{"formula": "TmAlZn", "sg": "P-62m", "xc": "ML-r2SCAN meta-GGA", "K0 [GPa]": 85}
{"formula": "Pm-3m CsBr(110) on P63/mmc InSe(0001)", "xc": "ML-r2SCAN+rVV10 with HSE06 band edges", "hole barrier from CsBr into InSe [eV]": -0.6}
{"formula": "a-(Y2O3)0.905(HfO2)0.095", "xc": "ML-r2SCAN+rVV10", "remark": "a learned potential made the glass", "modulus of elasticity in tension [GPa]": 114}
{"formula": "Re", "sg": "P63/mmc", "case": "dilute Fe solute", "xc": "ML-r2SCAN meta-GGA", "E_sol relative to the pure solute element [eV]": 0.3}
{"formula": "strontium lutetium oxide (SrLu2O4)", "sg": "Pnma", "case": "(110) slab", "xc": "ML-r2SCAN meta-GGA", "γ_surf [J m-2]": 1.4}
{"formula": "ScCr2Cd3Br9", "sg": "R-3", "xc": "ML-r2SCAN+rVV10", "effective mass (holes) [m0]": 7}
{"formula": "interface between In(101) and orthorhombic perovskite-structured LaScO3(001)", "xc": "ML-r2SCAN+rVV10 with HSE06 band edges", "n-type Schottky barrier height [eV]": 2.2}
{"formula": "Zr2Y", "sg": "R-3m", "xc": "ML-r2SCAN meta-GGA", "electron-phonon resistivity at 300 K [μΩ·cm]": 68}
{"formula": "Fe5B6", "sg": "Cmmm", "case": "iron vacancy migration, path: the easiest", "xc": "ML-r2SCAN on a learned potential's paths", "migration barrier Em [eV]": 2.3}
{"formula": "Mg2PtSn2", "sg": "C2/m", "xc": "ML-r2SCAN meta-GGA", "plasma frequency [eV]": 4.7}
{"formula": "SnBa3O", "sg": "Pm-3m", "case": "neutral vacancy on the barium sublattice (VBa), Ba-rich regime", "xc": "ML-r2SCAN+rVV10", "defect formation enthalpy ΔHf [eV]": 1.7}
{"formula": "crystalline Ti3ZrN4 on a-SiO2", "xc": "ML-r2SCAN meta-GGA", "remark": "a learned potential made the glass", "unrelaxed W_sep [J m-2]": 0.9}
{"formula": "In2BeO4", "sg": "Pnma", "xc": "ML-DD-r2SCANH with spin-orbit coupling", "predicted energy gap [eV]": 4.6}
{"formula": "WK2Br6", "sg": "I4/m", "xc": "ML-r2SCAN+U+rVV10", "effective mass (holes) [m0]": 3.1}
{"formula": "PaBeAl3C4", "sg": "Cm", "xc": "ML-r2SCAN meta-GGA", "G [GPa]": 117}
{"formula": "ordered Ga0.75Al0.25N", "sg": "P-43m", "xc": "ML-HSE06 hybrid DFT", "predicted energy gap [eV]": 3.6}
{"formula": "Be2GeSiP4", "sg": "I-4", "case": "antimony replacing germanium (SbGe)", "xc": "ML-r2SCAN with HSE06 band edges", "remark": "further charges may be stable", "charge-state transition level (0/+) referenced to the VBM [eV]": 1.5}
{"formula": "HfBi2Li2S6", "sg": "P2_1", "xc": "ML-HSE06 hybrid DFT", "predicted energy gap [eV]": 2.2}
{"formula": "CaZn7Ag2Ge14Au28", "sg": "P-4", "xc": "ML-r2SCAN meta-GGA", "plasma frequency [eV]": 3.7}
{"formula": "interface between Pd(001) and rock salt-structured KBr(110)", "xc": "ML-r2SCAN+rVV10 with HSE06 band edges", "n-type Schottky barrier height [eV]": 2.4}
{"formula": "V5P3N", "sg": "P6_3/mcm", "xc": "ML-r2SCAN meta-GGA", "plasma frequency [eV]": 2.6}
{"formula": "ScIr2/Si(100) interface", "xc": "ML-r2SCAN with HSE06 band edges", "remark": "this method failed a lab check", "n-type Schottky barrier height [eV]": 0.5}
{"formula": "PbHf0.75Sn0.25O3/SrHfO3 on GdScO3(001)", "xc": "an ML model of a dielectric-dependent hybrid + spin-orbit coupling", "remark": "this method failed a lab check", "electron barrier from PbHf0.75Sn0.25O3 into SrHfO3 [eV]": 2.0}
{"formula": "interface between Au(001) and M′-fergusonite-structured YTaO4(−111)", "xc": "ML-r2SCAN+rVV10", "remark": "this method failed a lab check", "interfacial work of separation [J m-2]": 0.6}